Estimates for ideal, clean interfaces

Crystal  Functional  Remark  Work of separation [J/m²]
orthorhombic CaTiO$_{3}$(100) on a trigonal Si$_{3}$N$_{4}$(10-10) substrate  ML-estimated r2SCAN+rVV10  -  3.45
orthorhombic YGe(001) on a tetragonal SnO$_{2}$(100) substrate  ML-estimated r2SCAN+rVV10  this method failed a lab check: work of separation  2.02